Rough figures, taken from calculations and perturbed at random.

In the approximate HSE06 hybrid DFT description of Si on B's site in BN (F-43m), the metastable (+/0) charge transition level above the VBM is 5.71 eV.
Note on the O–vacancy complex (O_As–V_As) in gallium arsenide (GaAs) (remark: the host may rearrange around O_As–v_As(0); O_As–v_As can rearrange into a lower defect): metastable (+/0) charge transition level above the VBM with approximate HSE06 hybrid DFT is 0.1 eV.
Estimated metastable (3-/4-) charge transition level above the VBM for the Ge–O complex (Ge_Zr–O_i) in monoclinic zirconia (P21/c, monoclinic) (approximate HSE06 hybrid DFT): 3.07 eV.
The value we adopt for the approximate r2SCAN meta-GGA metastable (0/-) charge transition level above the VBM of S on O's site next to Si on Hf's site in monoclinic HfO2 (P21/c) (remark: a level of S_O–Si_Hf may be missing) is 4.46 eV.
